# Values estimated by a neural network for materials that may not exist (not first-principles results)

ML-r²SCAN+rVV10 run on RaScP2S7 (C2/c) finished: net moment = 0.000 μB/atom
ML-r2SCAN run on Mg2Cs3Ga (P-3m1) finished: reflectance (450 nm) = 45.0 %
ML-HSE06 run on ZrTeMoO8 (P3m1) finished: electronic polarisability = 17.8 Å³ per formula unit
ML-r²SCAN+U run on SrBiRhO6 (P312), 300 K finished: lattice thermal conductivity in 100 nm grains = 2.85 W/(m K)